Surrogate-model predictions

ML-estimated HSE06 run on zircon-type HfSiO4, one Mg atom in place of a host Hf atom directly beside substitutional F on the O site finished: neutral complex dissociation energy = 6.25 eV
ML-HSE06 run on zincite (ZnO), Cu on Zn's site next to Ti on Zn's site (remark: shallow levels aren't counted) finished: ε(+2/+1) − E_V = 1.84 eV
surrogate HSE06 run on zinc-blende AlAs, Na_i-Ni_i pair (remark: shallow levels aren't counted) finished: transition level above valence band (+2/+1) = 0.15 eV
ML-estimated r2SCAN run on TiO2, Ta on interstitial sites with charge +3, anatase finished: migration barrier = 1.71 eV
ML-HSE06 run on wurtzite GaN in P63mc, interstitial N atom and C on the N sublattice on neighbouring sites finished: complex binding energy for total charge 0 = 1.38 eV
surrogate HSE06 run on bixbyite In2O3 in Ia-3, complex of a molybdenum atom occupying an indium site and sulfur on the oxygen site (remark: shallow levels aren't counted) finished: ε(+3/+2) − E_V = 1.6 eV
ML-estimated HSE06 run on monoclinic HfO2, complex of a Cd_Hf substitution and a Mn atom occupying a Hf site (remark: shallow levels aren't counted) finished: -1/-2 thermodynamic level (from VBM) = 1.69 eV
ML-HSE06 run on beta-Ga2O3 in C2/m, C interstitial paired with interstitial H (remark: shallow levels aren't counted) finished: ε(+2/+1) referenced to the valence band edge = 2.47 eV
ML-HSE06 run on In0.5Ga0.5As, with In and Ga in alternate (001) planes (the real alloy is mostly random), B_Ga-P_As complex finished: binding energy (positive if they attract) (B_Ga(0) + P_As(0) → B_Ga–P_As(0)) = -0.11 eV
ML-predicted r2SCAN run on YOF in R-3m, interstitial S diffusion, rhombohedral, charge -2 finished: migration barrier = 1.56 eV
surrogate r2SCAN run on SiC in F-43m, Ti atom at an interstitial site [+3], 3C finished: migration barrier = 2.77 eV
estimated HSE06 run on monoclinic ZrO2 in P21/c, Ba on Zr's site next to Si on Zr's site finished: stabilization energy of the pair in Ba_Zr(-2) + Si_Zr(0) → Ba_Zr–Si_Zr(-2) = 1.19 eV
ML-predicted HSE06 run on cubic diamond (C), complex of substitutional O on the C sublattice and a Ni interstitial finished: fixed-charge binding energy for O_C(-1) + Ni_i(-1) → O_C–Ni_i(-2) = 3.14 eV
surrogate HSE06 run on zinc-blende ZnS in F-43m, Mo on Zn's site next to Na on Zn's site finished: neutral-state association energy = 2.4 eV
ML-predicted HSE06 run on SrTiO3 in I4/mcm, P_int with charge -1, tetragonal finished: migration barrier = 1.2 eV
ML-HSE06 run on GeO2, +4 state of C(i), rutile finished: energy barrier for diffusion (excluding formation) = 1.23 eV